Neural-network predictions for known or invented materials (not first-principles results)

ML-r2SCAN+rVV10 with HSE06 band edges run on V(110) on Li2SiO3(100) (lithium metasilicate structure) finished: Schottky barrier Φ_n = 2.0 eV
ML-r2SCAN run on PdMn2Si(211) slab [Fm-3m] finished: surface energy per unit area = 1.3 J/m2
ML-r2SCAN run on Sr3Al3P6W [Cc] finished: static relative permittivity = 17
an ML model of a dielectric-dependent hybrid + SOC run on SrHfO3/PbHf0.25Ge0.75O3 heterojunction grown on BiInO3(001) (remark: this method failed a lab check) finished: electron barrier from SrHfO3 into PbHf0.25Ge0.75O3 = -2.4 eV
ML-r2SCAN run on Pt2PdF9 [C2] finished: ΔE_f = -1.4 eV atom⁻¹
ML-r2SCAN run on ZrSc3 [Pm-3m], Sc and Zr on each other's sites, charge: 0 finished: E_f (close antisite pair) = 0.1 eV
an ML model of a dielectric-dependent hybrid + SOC run on Ca0.5Pb0.5Zr0.5Hf0.5O3/KNbO3 heterojunction grown on Ba0.5Sr0.5Hf0.25Sn0.75O3(001) (remark: this method failed a lab check) finished: electron barrier from Ca0.5Pb0.5Zr0.5Hf0.5O3 into KNbO3 = -2.5 eV
ML-r2SCAN run on amorphous Mo61Zr39 alloy (remark: a learned potential made the glass) finished: formation energy = 0.2 eV atom⁻¹
ML-r2SCAN+rVV10 run on CuMg3Cl8 [C2/m] finished: predicted bandgap = 0.9 eV
an ML model of the study of a defect (r2SCAN, against HSE06's band edges, with one trapped carrier's self-interaction removed) run on n = 3 Ruddlesden–Popper Ti3Sr4O10, In substitutional on Ti (InTi) (remark: further charges may be stable) finished: defect formation energy for a midgap Fermi level, minimized over the allowed atomic chemical potentials = 0.4 eV
ML-r2SCAN run on Au2Pd13Ga6Nb2Ti2 [C2] finished: shear modulus = 46 GPa
ML-r2SCAN with HSE06 band edges run on Al2Te3O12 [Pbcn], N substitutional on O (NO), under the most favorable growth conditions for the defect (remark: further charges may be stable) finished: energy of defect formation with the Fermi level at the gap centre = 5.0 eV
ML-r2SCAN+U run on RuGaNiScO6 [R3] finished: predicted bandgap = 0.5 eV
ML-r2SCAN run on a-Al2O3-Y2O3-SiO2 (molar ratio 40.8:25.8:33.3) (remark: a learned potential made the glass) finished: formation energy = -3.3 eV atom⁻¹
ML-r2SCAN run on Ir3Sr on ZrO2 (remark: a learned potential made the glass; this method failed a lab check) finished: EWF = 3.7 eV
ML-r2SCAN+rVV10 with HSE06 band edges run on Pb (001)/WO3 (001) (monoclinic tungsten trioxide structure) interface finished: Schottky barrier Φ_n = 0.3 eV
ML-r2SCAN run on lutetium oxide fluoride [R-3m] finished: effective mass (holes) = 2.8 m_e
ML-r2SCAN run on TaRu/InGaP2 (001) interface finished: interface energy per unit area = 0.3 J/m2
an ML model of a learned potential run on a-Te66Mg17Se17 finished: mass density = 5.2 g/cm^3
ML-r2SCAN+rVV10 with HSE06 band edges run on KH (100) [Fm-3m]/IrP3 (110) [Im-3] heterojunction finished: hole barrier from KH into IrP3 = -2.6 eV
ML-HSE06 + SOC run on GaSb/Al0.5Ga0.5As0.25Sb0.75 heterojunction grown on InAs(001) (remark: this method failed a lab check) finished: hole barrier from GaSb into Al0.5Ga0.5As0.25Sb0.75 = 0.3 eV
ML-r2SCAN run on AlGa26S27(111) slab [Fm-3m] finished: surface energy per unit area = 0.2 J/m2
ML-r2SCAN+U, with HSE06's ε∞ run on MoFeNaO5 [P3m1] finished: static relative permittivity = 13
ML-r2SCAN with HSE06 band edges run on silver zinc phosphate [P21/c], Li substitutional on Zn (LiZn) (remark: further charges may be stable) finished: (0/-) acceptor level above the valence band = 1.5 eV
ML-r2SCAN+rVV10 run on Cd2Ta2Sc2Cs2S11 [P-43m] (remark: without LO-TO splitting) finished: top zone-centre optical mode = 434 cm⁻¹
ML-r2SCAN+rVV10 run on Pd3YLa4O6(221) slab [Pm-3n] finished: workfunction = 2.6 eV
ML-r2SCAN run on SrCsPO4 [P31c] finished: predicted bandgap = 5.2 eV
ML-r2SCAN run on Pa2BaO6 [P-3m1], Ba_Pa + Pa_Ba antisite pair, charge: 0 finished: E_f (close antisite pair) = 3.9 eV
ML-r2SCAN+rVV10 run on a-BaO-GeO2-Ga2O3-HfO2 (molar ratio 55:28.6:5.8:10.6) (remark: a learned potential made the glass) finished: formation energy = -2.8 eV atom⁻¹
ML-r2SCAN run on AgInMn2Se2S2 [P1] finished: static relative permittivity = 9
ML-r2SCAN+rVV10 run on Sr2La3Ag3GeSe9 [Pm] finished: compression modulus = 52 GPa
ML-r2SCAN+rVV10 with HSE06 band edges run on W (110)/Ca-ended CaSnO3 (010) (orthorhombic perovskite structure) interface finished: Schottky barrier Φ_n = 0.0 eV